Machine-learning estimates, not calculations

Crystal & Space group & Case & Functional & Result \\
\hline
cubic BAs & F-43m & W-on-B substitution paired with I substituting for As at nearest-neighbour distance & estimated HSE06 & pair binding energy at total charge -1 0.98 eV \\
β-Ga2O3 & - & single Cr interstitial paired with Cd at a site normally held by Ga at nearest-neighbour distance & ML-estimated HSE06 & binding energy (positive if they attract) (between neutral defects) 3.56 eV \\